In place of calculations or measurements, all entries below give a machine-learned model's estimate of what the named method would yield. Some random noise has been added.

Estimated relaxed work of separation (impurity left on the energetically preferred surface) for a film of CuAu(101) on rhombohedral oxyfluoride-type YOF(0001) with 7.3 atoms/nm² of C at the interface (remark: this method failed a lab check: a work of adhesion's change between two substrates) (estimated r2SCAN+rVV10): 0.4 J/m2.
For silicon containing the Mo interstitial attached to the vacancy-centred C3V cluster, the estimated HSE06 incremental binding energy (separate cluster and interstitial minus the combined complex, all neutral) is 3.1 eV.
In the case of a pair of adjacent defects in zinc-blende CdTe comprising the P_Te substitutional defect and the Na interstitial (remark: all defects neutral), the pair binding energy from estimated HSE06 is about 1.6 eV.
Using estimated HSE06, we find that the overall binding energy for the dopant-decorated vacancy Sb3ZnV in silicon (remark: all defects neutral) is about 6.7 eV.
Estimated r2SCAN puts the interface segregation energy for the Mg_Si substitutional defect at the LaIr2/SiGe(001) interface (remark: an idealized interface) at about -2.60 eV.
Turning to a complex of the Ba-on-Ge substitution and one Zn atom in place of a host Si atom at nearest-neighbour separation in SiGe, ordered as zinc blende (the real alloy is random), the estimated HSE06 neutral complex binding energy amounts to about 1.7 eV.
The neutral complex binding energy that estimated HSE06 assigns to Co at an interstitial site in the first coordination shell of the Ti_Si substitutional defect in silicon is 1.1 eV.
The short answer is that the estimated r2SCAN segregation energy (dopant energy at the best interface site minus that inside the semiconductor) for the Ge_Si substitutional defect at the interface that Si(111) forms with K (remark: an idealized interface) is -0.12 eV.
The predicted segregation energy per dopant atom for the Pd (fcc)/Si(001) heterointerface hosting a single W interstitial (remark: an idealized interface), using estimated r2SCAN, is about -1.6 eV.
